Properties predicted by machine learning for possibly hypothetical materials

[ML-r²SCAN] MoS₆Se₂Ta₃ (No. 44): ħω_p = 1.6 eV